Learned estimates of DFT results for possibly hypothetical materials (not simulated directly)

an ML model of a learned potential run on Ta-Si-Y-O glass (cation ratio Ta:Si:Y = 44:38:18) finished: density = 5.1 g/cm³
ML-HSE06 run on AgNaSb2 (Pna2_1) finished: predicted band gap = 0.8 eV
ML-r²SCAN+rVV10 run on Co4RbSb12 (Im-3), (100) facet finished: work function = 4.3 eV
ML-r²SCAN+rVV10 run on film of cubic Mo3Ga(111) on trigonal MgCl2(0001) (remark: this method failed a lab check) finished: work of separation = 0.4 J/m²